According to ML-r2SCAN, amorphous SiO2/HfO2 with an oxide layer of 75% Ba and 25% B (remark: a learned potential made the glass; this method failed a lab check; the HfO2 is largely crystalline) has a threshold-voltage change (ΔVTH) of -1.221 V.
At the ML-r2SCAN level, SiO2/HfO2 (amorphous, oxide dipole layer with Sc/Zr = 50/50) (remark: a learned potential made the glass; this method failed a lab check; the HfO2 is largely crystalline) shows a threshold-voltage change (ΔVTH) of -0.088 V.
According to ML-r2SCAN, SiO2/HfO2 (amorphous, oxide dipole layer with Lu/Nd = 75/25) (remark: a learned potential made the glass; this method failed a lab check; the HfO2 is largely crystalline) has a threshold-voltage change (ΔVTH) of -0.326 V.
At the ML-r2SCAN level, SiO2/HfO2 (amorphous, oxide dipole layer with Nd/Ta = 75/25) (remark: a learned potential made the glass; this method failed a lab check; the HfO2 is largely crystalline) shows a threshold-voltage change (ΔVTH) of -0.426 V.
At the ML-r2SCAN level, amorphous SiO2/HfO2 with an oxide layer of 50% Li and 50% V, at 3.6×10¹⁴ cations/cm² (remark: a learned potential made the glass; this method failed a lab check; the HfO2 is largely crystalline) shows a threshold-voltage change (ΔVTH) of -0.723 V.
At the ML-r2SCAN level, SiO2/HfO2 (amorphous, oxide dipole layer with Ta/Nb = 75/25) (remark: a learned potential made the glass; this method failed a lab check; the HfO2 is largely crystalline) shows a threshold-voltage change (ΔVTH) of -0.207 V.
According to ML-r2SCAN, SiO2/HfO2 (amorphous, oxide dipole layer with Mg/Rb = 50/50) (remark: a learned potential made the glass; this method failed a lab check; the HfO2 is largely crystalline) has a threshold-voltage change (ΔVTH) of -1.282 V.
At the ML-r2SCAN level, SiO2/HfO2 (amorphous, oxide dipole layer with Pb/Sr = 50/50) (remark: a learned potential made the glass; this method failed a lab check; the HfO2 is largely crystalline) shows a threshold-voltage change (ΔVTH) of -1.103 V.
According to ML-r2SCAN, amorphous SiO2/HfO2 with an oxide layer of 75% Ti and 25% Mg (remark: a learned potential made the glass; this method failed a lab check; the HfO2 is largely crystalline) has a threshold-voltage change (ΔVTH) of -0.132 V.
At the ML-r2SCAN level, amorphous SiO2/HfO2 with a dipole layer of Tb oxide (remark: a learned potential made the glass; this method failed a lab check; the HfO2 is largely crystalline) shows a threshold-voltage change (ΔVTH) of -0.410 V.
At the ML-r2SCAN level, SiO2/HfO2 (amorphous, oxide dipole layer with Ac/P = 75/25) (remark: a learned potential made the glass; this method failed a lab check; the HfO2 is largely crystalline) shows a threshold-voltage change (ΔVTH) of -0.564 V.
At the ML-r2SCAN level, amorphous SiO2/HfO2 with an oxide layer of 75% Lu and 25% Mg (remark: a learned potential made the glass; this method failed a lab check; the HfO2 is largely crystalline) shows a threshold-voltage change (ΔVTH) of -0.264 V.
At the ML-r2SCAN level, amorphous SiO2/HfO2 with an oxide layer of 75% Sc and 25% Pr (remark: a learned potential made the glass; this method failed a lab check; the HfO2 is largely crystalline) shows a threshold-voltage change (ΔVTH) of -0.268 V.
According to ML-r2SCAN, SiO2/HfO2 (amorphous, oxide dipole layer with Ce/Ge = 50/50) (remark: a learned potential made the glass; this method failed a lab check; the HfO2 is largely crystalline) has a threshold-voltage change (ΔVTH) of -0.401 V.
At the ML-r2SCAN level, amorphous SiO2/HfO2 with an oxide layer of 50% Eu and 50% Mg, at 10.9×10¹⁴ cations/cm² (remark: a learned potential made the glass; this method failed a lab check; the HfO2 is largely crystalline) shows a threshold-voltage change (ΔVTH) of -0.396 V.
At the ML-r2SCAN level, SiO2/HfO2 (amorphous, oxide dipole layer with Li/Ta = 75/25) (remark: a learned potential made the glass; this method failed a lab check; the HfO2 is largely crystalline) shows a threshold-voltage change (ΔVTH) of -0.818 V.
According to ML-r2SCAN, the a-SiO2/a-HfO2 interface with GeO_x interlayer (Ge dose 10.9×10¹⁴ cm⁻²) (remark: a learned potential made the glass; this method failed a lab check; the HfO2 is largely crystalline) has a threshold-voltage change (ΔVTH) of -0.060 V.
According to ML-r2SCAN, SiO2/HfO2 (amorphous, oxide dipole layer with Mg/Te = 75/25) (remark: a learned potential made the glass; this method failed a lab check; the HfO2 is largely crystalline) has a threshold-voltage change (ΔVTH) of -0.400 V.
At the ML-r2SCAN level, amorphous SiO2/HfO2 with an oxide layer of U (remark: a learned potential made the glass; this method failed a lab check; the HfO2 is largely crystalline) shows a threshold-voltage change (ΔVTH) of -0.257 V.
At the ML-r2SCAN level, SiO2/HfO2 (amorphous, oxide dipole layer with U/Mo = 75/25) (remark: a learned potential made the glass; this method failed a lab check; the HfO2 is largely crystalline) shows a threshold-voltage change (ΔVTH) of -0.253 V.
According to ML-r2SCAN, amorphous SiO2/HfO2 with an oxide layer of 75% Zr and 25% Sc (remark: a learned potential made the glass; this method failed a lab check; the HfO2 is largely crystalline) has a threshold-voltage change (ΔVTH) of -0.087 V.
According to ML-r2SCAN, SiO2/HfO2 (amorphous, oxide dipole layer with Cs/Tm = 75/25) (remark: a learned potential made the glass; this method failed a lab check; the HfO2 is largely crystalline) has a threshold-voltage change (ΔVTH) of -1.746 V.
At the ML-r2SCAN level, amorphous SiO2/HfO2 with an oxide layer of Pa, at 3.6×10¹⁴ cations/cm² (remark: a learned potential made the glass; this method failed a lab check; the HfO2 is largely crystalline) shows a threshold-voltage change (ΔVTH) of -0.213 V.
According to ML-r2SCAN, SiO2/HfO2 (amorphous, oxide dipole layer with Pa/Mg = 75/25) (remark: a learned potential made the glass; this method failed a lab check; the HfO2 is largely crystalline) has a threshold-voltage change (ΔVTH) of -0.195 V.